Predictions of a model fitted to DFT for known or invented materials (not first-principles results).

We ran ML-r²SCAN on a SnP3/AlGaN2(0001) Schottky junction and found that its γ_int is 1.24 J/m^2.
We ran ML-r²SCAN on a CoSn2/GaSb(001) Schottky junction and found that its γ_int is 0.60 J/m^2.
We ran ML-r²SCAN on a PdCu/c-BN(001) Schottky junction and found that its γ_int is 4.52 J/m^2.
When PdPb2 on ZnO(0001) is calculated with ML-r²SCAN, the γ_int is 1.01 J/m^2.
When a NbZn3/AlN(10-10) Schottky junction is calculated with ML-r²SCAN, the γ_int is 2.22 J/m^2.
When a HfC/AlGaSb2(001) Schottky junction is calculated with ML-r²SCAN, the γ_int is 1.21 J/m^2.
When a GdSi/6H-SiC(0001) Schottky junction is calculated with ML-r²SCAN, the γ_int is 1.95 J/m^2.
When Nb3Sn on Ga2AsSb(110) is calculated with ML-r²SCAN, the γ_int is 0.59 J/m^2.
When ErGa2 on InP(001) is calculated with ML-r²SCAN, the γ_int is -0.07 J/m^2.
When a ZrRu2/GaAs(001) Schottky junction is calculated with ML-r²SCAN, the γ_int is 0.38 J/m^2.
We ran ML-r²SCAN on a VSi2/β-Ga2O3(-201) Schottky junction and found that its γ_int is 0.05 J/m^2.
We ran ML-r²SCAN on TiN on InP(110) and found that its γ_int is 1.79 J/m^2.
We ran ML-r²SCAN on TiSb2 on AlN(10-10) and found that its γ_int is 1.98 J/m^2.
When a HfSi/Cd2SeTe(001) Schottky junction is calculated with ML-r²SCAN, the γ_int is 0.53 J/m^2.
We ran ML-r²SCAN on TiNi on InGaP2(001) and found that its γ_int is -0.45 J/m^2.
When an YPd3/O-terminated diamond(110) Schottky junction is calculated with ML-r²SCAN, the γ_int is 0.03 J/m^2.
We ran ML-r²SCAN on an Y/InAlAs2(001) Schottky junction and found that its γ_int is -3.10 J/m^2.
We ran ML-r²SCAN on a TaGe2/SiGe(001) Schottky junction and found that its γ_int is 1.25 J/m^2.
We ran ML-r²SCAN on an YCu5/diamond(111) Schottky junction and found that its γ_int is 2.95 J/m^2.
We ran ML-r²SCAN on a NbIr/AlGaN2(000-1) Schottky junction and found that its γ_int is 0.94 J/m^2.
When a Ni3Ge/Ga2AsSb(001) Schottky junction is calculated with ML-r²SCAN, the γ_int is 0.90 J/m^2.
When a MgIr2/SiGe(001) Schottky junction is calculated with ML-r²SCAN, the γ_int is -0.17 J/m^2.
When a VSb2/BeTe(001) Schottky junction is calculated with ML-r²SCAN, the γ_int is 0.84 J/m^2.
We ran ML-r²SCAN on a CaMg2/InP(110) Schottky junction and found that its γ_int is -1.22 J/m^2.
When an Au2Ga/diamond(110) Schottky junction is calculated with ML-r²SCAN, the γ_int is 4.05 J/m^2.
When a ZrMo2/CdSe(0001) Schottky junction is calculated with ML-r²SCAN, the γ_int is -0.01 J/m^2.
When GdSi on GaSb(001) is calculated with ML-r²SCAN, the γ_int is 0.02 J/m^2.
When a Zr5Pb3/O-terminated diamond(110) Schottky junction is calculated with ML-r²SCAN, the γ_int is -3.94 J/m^2.
We ran ML-r²SCAN on an Er5Si3/Si(111) Schottky junction, with Hf segregation and found that its γ_int is 0.30 J/m^2.
When a Rh2Ge/Si(110) Schottky junction, with P segregation is calculated with ML-r²SCAN, the γ_int is -0.73 J/m^2.
We ran ML-r²SCAN on an Yb3Si5/SiGe(110) Schottky junction and found that its γ_int is 0.68 J/m^2.
When a RhO2/Ge(110) Schottky junction is calculated with ML-r²SCAN, the γ_int is -2.98 J/m^2.